fcc Ta, dilute Ag impurity | ML-r2SCAN | heat of solution from its element 1.0 eV
CrNbMoO₆ (space group C2/c, no. 15), neutral Cr-site vacancy (V_Cr), Cr-rich | ML-r2SCAN | defect formation energy 4.7 eV
KF (100) [Fm3̄m]/KBr (110) [Fm3̄m] | ML-r²SCAN+rVV10 (remark: this method failed a lab check) | work of separation 0.2 J/m²
amorphous aluminum hafnium yttrium phosphorus oxide (Hf/(Al+Hf+Y+P) = 0.28, Y/(Al+Hf+Y+P) = 0.24, P/(Al+Hf+Y+P) = 0.08) | ML-r²SCAN+rVV10 (remark: a learned potential made the glass) | density 5.6 g/cm³